- 1L-PtTe2 on an Os(10-10) electrode: ML-r²SCAN+rVV10 with HSE06 band edges (remark: this method failed a lab check) electron injection barrier 1.11 eV
- cubic HfPbSrGeO6 (F-43m, cubic): ML-r²SCAN+U and HSE06 clamped-ion dielectric permittivity ε(∞) 4.66
- AuGaAl (F-43m): ML-r2SCAN estimated bandgap energy 0.00 eV
- MgCo8Bi2AsSe3 (Cmcm): ML-r2SCAN estimated bandgap energy 0.00 eV
- TiNiCo4Ga2 (I41/amd), (100) surface: ML-r2SCAN surface formation energy 2.19 J/m²
- monolayer PbI2 on Rh(100): ML-r²SCAN+rVV10 with HSE06 band edges (remark: this method failed a lab check) electron injection barrier 1.19 eV
- orthorhombic EuICl (Pnma, orthorhombic): ML-r²SCAN+rVV10 valence-band hole effective mass 44 m0
- hexagonal Mg6AsP2N (P6/mmm, hexagonal): ML-r²SCAN+rVV10 electron band mass 0.35 m0
- R-3m Bi2GeTe4(0001) on F-43m LuNiSb(110): ML-r²SCAN+rVV10 with HSE06 band edges Ev(Bi2GeTe4) - Ev(LuNiSb) -0.72 eV
- W (Im-3m), dilute Ni solute: ML-r2SCAN enthalpy of solution from the pure element 1.28 eV
- rhombohedral NaLi6TaO6 (sodium lithium tantalum oxide) (R-3m, rhombohedral), Li vacancy hopping, ion charge: 3, path: the easiest: ML-r²SCAN on a learned potential's paths migration barrier 0.61 eV
- orthorhombic ordered CdTe0.25Se0.75 (Pmm2, orthorhombic), Na replacing Cd (Na_Cd): ML-DD-RSH-CAM (remark: further charges may be stable) (-/0) CTL above the VBM 0.17 eV
- hexagonal La-Mg-Al-Ni compound La16Mg2Al22Ni3 (P-62m, hexagonal): ML-r2SCAN estimated bandgap energy 0.00 eV
- a-(SiO2)0.464(HfO2)0.431(Nb2O5)0.105: ML-r2SCAN (remark: a learned potential made the glass) static k value 10.3
- monoclinic Ca9CdO10 (calcium cadmium oxide) (C2/m, monoclinic): ML-r2SCAN Tr(κL)/3 of the isotopically pure material at 300 K (BTE, r2SCAN functional) 8.9 W m-1 K-1
- a-(TeO2)0.74(MgO)0.26: ML-r2SCAN (remark: a learned potential made the glass) static k value 17.2
- two-layer TaAgP2S6 slab: ML-r²SCAN+rVV10 (remark: this method failed a lab check) work of adhesion (Wad) 0.253 J/m²
- rhombohedral RuOs3Si4 (ruthenium osmium silicide) (R3, rhombohedral), temperature: 300: ML-r²SCAN+rVV10 Tr(κL)/3 of the isotopically pure material at 300 K (BTE, r2SCAN functional) 14.1 W m-1 K-1
- MoAl5/diamond(001): ML-r2SCAN interfacial energy γ 3.70 J/m²
- monoclinic C16H21N3 (0 1 0) surface (Cc, monoclinic): ML-r2SCAN E_vac − E_VBM 4.63 eV
- trigonal Ta2CTeSe (0001) surface (P3m1, trigonal): ML-r²SCAN+rVV10 surface formation energy 0.19 J/m²
- rhombohedral ScTa3C4 (scandium tantalum carbide) (R3m, rhombohedral): ML-PBEsol+SOC ρ(300 K) 36.3 μΩ·cm
- amorphous Lu0.9Ba0.1O1.05N0.26 on 4H-SiC: ML-r²SCAN with hybrid band edges (remark: a learned potential made the glass; this method failed a lab check) conduction band offset (CBO, Lu0.9Ba0.1O1.05N0.26 relative to 4H-SiC) -0.15 eV
- monoclinic BeMo3WO10 (beryllium molybdenum tungsten oxide) (Cc, monoclinic), neutral O vacancy (V_O), O-rich limit: ML-r²SCAN+U E_form 4.76 eV